Estimates, from a fitted model

ML-estimated bandgap [eV]:
Lu3Cr3O15S2, 3.13
Al0.6Ga0.9As0.1P0.4, 1.26
Nd3Na4As9Se20, 1.44
Ba0.8Sr1.2CrO4, 1.33
Ti0.97CuGa0.03Se2, 0.66
LiBO0.4S1.6, 3.92
Sn0.85Ge0.15H4, 5.75
Tl4MgSi2O6, 3.01
Ba2SiSe2S2, 3.38
AgInS0.39Se1.61, 1.40
YLiRb2Cl6, 7.24
CuGa0.98In0.02S2, 2.43
Nb0.81Ta0.19O2, 0.39
MgGdO3, 5.29
WPr3S6Cl3, 2.06
K7Sb3Se2S6, 2.29
GaLaCrO6, 2.54
Zn0.72Se0.7In0.3P0.28, 2.05
Mn0.95Te4Co0.05GaIn, 1.42
AgPS, 1.51
GaRbTe2, 1.70
Ti2Co3Sb6Mo3S25, 1.03
Eu2SrO4, 3.54
NaLiHgS2, 2.16